Surrogate-model predictions for possibly hypothetical materials (not first-principles results)

ML-HSE06 run on Ti4Ca2O9F2 (space group C2/m, #12) finished: n = 1.99
ML-r²SCAN, of the electrons alone, at long wavelengths run on NbRbO2F2 (space group Pc, #7) finished: n = 1.79
ML-r²SCAN and HSE06 run on Cu6GeMoSe2S6 (space group R-3, #148) finished: n = 2.83
ML-r2SCAN run on Ga4MgSe7 (space group Imm2, #44) finished: n = 2.52
ML-HSE06 run on CrInTiF6 (space group C2, #5) finished: n = 1.603
ML-HSE06 run on Cu2P2O7 (space group C2/m) finished: n = 1.75
ML-HSE06 run on PdMgBi2O6 (space group P21/c, #14) finished: n = 2.58
ML-HSE06, on the structure from r²SCAN+U, of the electrons alone, at long wavelengths run on NdY3O6 (space group Ia-3, #206) finished: n = 1.90
ML-r2SCAN run on Rb2ZnSi2O6 (space group C2/m, #12) finished: n = 1.629
ML-r²SCAN, of the electrons alone, at long wavelengths run on NbCuO3 (space group C2/c, #15) finished: n = 2.63
ML-HSE06 run on MgLi2SiSeS3 (space group Cm, #8) finished: n = 2.02
ML-r²SCAN+U and HSE06 run on NbSbMo2O8 (space group P-3, #147) finished: n = 2.36
ML-r²SCAN and r²SCAN+rVV10 run on CuC3AsH4Cl (space group P-1) finished: n = 2.04
ML-HSE06 run on Ni19Co2Mn2P2O28 (space group P21/c, #14) finished: n = 2.17
ML-HSE06 run on RbZn2BO3Br2 (space group R32, #155) finished: n = 1.579
ML-r²SCAN and r²SCAN+rVV10 run on C19H16O3 (space group P-1, #2) finished: n = 1.74
ML-HSE06, on the structure from r²SCAN+U, of the electrons alone, at long wavelengths run on Sr2La4CuPtO10 (space group Cmmm) finished: n = 2.13
ML-HSE06 run on Cu4CaSr3Ra4O12 (space group P3, #143) finished: n = 2.04
ML-HSE06 run on SiHgTeS2 (space group Cm, #8) finished: n = 2.64
ML-r²SCAN and r²SCAN+rVV10 run on KRb2Y2ErTe6 (space group P21212) finished: n = 2.43
ML-r²SCAN, of the electrons alone, at long wavelengths run on FeTe (space group F-43m, #216) finished: n = 3.33
ML-HSE06 run on Rb2TeF6 (space group I4/m, #87) finished: n = 1.488
ML-r²SCAN+U run on CoSr3O7 (space group Ama2, #40) finished: n = 2.53
ML-HSEsol, of the electrons alone, at long wavelengths run on Sn2MnBeP4 (space group R-3m, #166) finished: n = 3.72